Estimates, from a fitted model

Columns: ML-estimated stiffness coefficient C11 [GPa]; ML-estimated ΔH_f [eV atom⁻¹]
Ca2YScO4F2 230, -3.9
Er1 Mo4 Ru1 300, -0.06
Ca3MgP2O9 170, -3.2
B1 Cr1 Ni1 420, -0.31
TiSiNi2 220, -0.66
F2 6.3, -0.22
Ga4 Ge3 O12 150, -2.1
Os0.95Al0.05 670, -0.06
lutetium bromide 42, -2.1
Cu0.06Fe0.94Ge 230, -0.10
Fe1 Mo1 V1 340, -0.09
Zr0.8As0.2 190, -0.70
Cl6 Na1 Nd1 Rb2 39, -2.4
Cd1 Hg1 In2 Mg1 Te6 43, -0.49
Cl9 Dy2 Na3 36, -2.4
C1 Cl21 Cs6 Sb4 20, -1.4
RbNiI3 28, -0.9
Pb1 Zn1 60, 0.00
MgPtF6 63, -2.4
Dy6 Fe2 O31 Ti10 280, -3.4
Co6 O1 270, -0.26
Ba3 Bi2 Cl2 O5 76, -2.3
RuS1.92Se0.05 400, -0.70
selenium monoxide 25, -0.55